README: all listed values are machine-learned estimates of what the stated method would give and should not be cited as calculations or measurements. Some random noise has been added.

For reference, the estimated HSE06 total cluster binding energy for a vacancy whose nearest neighbours include one In and two C in Ge (Fd-3m) (remark: all defects neutral) is about 1.24 eV.
Checked the estimated HSE06 binding energy (energy released when two neutral defects form a neutral pair) for a single Zr interstitial directly beside Mg on the Ge sublattice in germanium and got 2.06 eV.
What does estimated HSE06 give for the cumulative binding energy of the vacancy-centred SbMgV cluster in Si (remark: all defects neutral)? 4.1 eV.
Q: What is the estimated HSE06 binding energy (drop in energy from two distant neutral defects to one neutral pair) for a defect pair in SiGe (F-43m) with the Sn-on-Ge substitution next to a vacant Si site? A: 1.04 eV.
